Every entry in this file is a machine-learned estimate of what the listed functional would return, not a calculated or measured result. Some random noise has been added.

The pair dissociation energy (energy needed to split the neutral pair into isolated neutral defects) that estimated HSE06 assigns to the first-neighbour pair formed by the W interstitial and a single Pd atom replacing Si in ZrSiO4 (I41/amd) is about 9.0 eV.
The estimated HSE06 prediction for the binding energy (separated minus paired, all defects neutral) of a single Ru interstitial and an interstitial Mn atom side by side in HfO2 (Pca21) is about 0.70 eV.
The predicted relaxed work of separation (cost per unit area of detaching the film, with the impurity on the more favourable face) for the Pd(001)/SrMoO3(110) (cubic perovskite structure) interface after the addition of an amount of P equivalent to 0.75 ML (remark: this method has passed no lab check, and failed one on pairs that react), using estimated r2SCAN+rVV10, is 1.79 J/m².
System: the defect in Si made by adding the Ti_i defect to a vacancy with three Sn on neighbouring lattice sites (remark: all defects neutral); functional: estimated HSE06; binding energy of the added interstitial: 1.9 eV.
Estimated HSE06 | Cl substituting for O and W occupying one Ge site on neighbouring sites in rutile GeO2 | binding energy (separated minus paired, all defects neutral) | about 2.1 eV
Estimated r2SCAN | the interface between Bi(0001) and CoSi2(110) (fluorite structure) containing S impurities at 6.7e14 cm⁻² (remark: not checked against measurements) | interfacial work of separation (both surfaces relaxed, impurity retained by the one that binds it more strongly) | 0.1 J/m²
For Mg(0001)/V-ended V3Si(001) (A15 structure) with 4.6e14 Mg atoms per square centimetre between film and substrate (remark: this method has passed no lab check, and failed one on pairs that react), the estimated r2SCAN+rVV10 work of separation (relaxed separated slabs minus the joined interface, per unit area, with the impurity on its preferred side) is 1.6 J/m2.
In the case of the 1NN complex of one Zr atom in place of a host In atom with Br on the As sublattice in In0.5Ga0.5As, with In and Ga in alternate (001) planes (the real alloy is mostly random), the binding energy (energy released when two neutral defects form a neutral pair) from estimated HSE06 is about 0.0 eV.
